At the ML-r2SCAN+rVV10 level, orthorhombic AgAs₂K₂Se₈SiV in Fddd, No. 70 shows a hole mass of 3.05 m0.

At the ML-r²SCAN level, orthorhombic Ba₂O₅Se in Fmm2, No. 42 shows a rigidity modulus of 22.7 GPa.

At the ML-r2SCAN+U level, a neutral nitrogen vacancy defect in orthorhombic As₂N₃ in Iba2, No. 45 (under nitrogen-rich conditions) shows an E_form of 0.64 eV.

At the ML-HSE06 level, monoclinic Ag₂Ge₄O₉ in C2/m, No. 12 shows an ε_∞ of 3.49.

According to ML-HSE06 with spin–orbit coupling, an In₀.₃₇₅Ga₀.₆₂₅As₀.₆₂₅P₀.₃₇₅/In₀.₅Al₀.₂₅Ga₀.₂₅P heterostructure, coherently strained to (001)-oriented GaAs (remark: this method failed a lab check) has a CBM of the second layer relative to the first layer of 0.41 eV.

At the ML model of a dielectric-dependent hybrid with spin–orbit coupling level, La0.5Bi0.5Al0.75In0.25O3/Na0.5Ag0.5SbO3 on SrTiO3(001) (remark: this method failed a lab check) shows a VBM of the first layer relative to the second layer of -0.25 eV.

At the ML-r²SCAN level, amorphous Si25Zr51Ta10B14 (remark: a learned potential made the glass) shows a formation energy of -0.44 eV per atom.

At the ML-r²SCAN level, the Se–N exchange defect in trigonal Ce₂N₂Se in P3̄m1, No. 164 (charge: 0) shows a swap energy ΔE_swap for two nearby atoms of 4.52 eV.

At the ML-r²SCAN level, melt-quenched amorphous Zn₁₂Ge₃₄S₅₄ (at.%) (remark: a learned potential made the glass) shows a static dielectric constant of 13.6.

According to ML-r2SCAN+rVV10, a neutral sodium vacancy defect in tetragonal BiGdNa in I4/mmm, No. 139 (under sodium-rich conditions) has an E_form of 0.59 eV.

According to ML-HSE06, hexagonal N₂STi₂ in P6₃/mmc, No. 194 has a predicted band gap of 0.48 eV.

At the ML-r2SCAN+rVV10 level, the single-layer SnS₂/Y(0001) interface shows an unrelaxed interfacial cleavage energy of 8.66 J m-2.

According to ML-r²SCAN, the hexagonal CaPdSb(213̄1) surface in P6̄m2, No. 187 has a work function of 3.70 eV.

At the ML-r2SCAN+rVV10 with HSE06 band edges level, the single-layer PtSe₂/NbS₂ interface (remark: this method failed a lab check) shows an n-type Schottky barrier of 1.56 eV.

According to ML-r²SCAN, monoclinic As₂IO₁₀Sb₅ in C2/m, No. 12 has a hole mass of 2.49 m0.

At the ML-r²SCAN level, (Sr,U)O_x-inserted amorphous SiO₂/HfO₂ (inserted cations: 50% Sr, 50% U) (remark: a learned potential made the glass; this method failed a lab check; the HfO2 is largely crystalline) shows a change in threshold voltage of -0.481 V.